crystal; symmetry; method; percentage of solar radiation absorbed by an opaque slab [%]
orthorhombic CoNi2Pd6; No. 69; ML-r²SCAN; 26.7
orthorhombic YAg4Si2; No. 65; ML-r²SCAN; 38.1
tetragonal SrPbZnGe2; No. 119; ML-r²SCAN; 43.7
rhombohedral Mg2Zr6Nb9Zn2Ir4; No. 166; ML-r²SCAN; 38.0
trigonal CaTi15Bi3P; No. 147; ML-r²SCAN; 43.9
monoclinic NiRuP6; No. 12; ML-r²SCAN; 55.3
Fe3Al3Ge2; P-1; ML-r²SCAN; 49.0
Hf6NiP2; P-62m; ML-r²SCAN; 44.3